formula  symmetry  method  ħω of the lowest plasmon [eV]
Ba3Yb2Ni10Ge3  Pm-3m  ML-DFT (r2SCAN)  11.9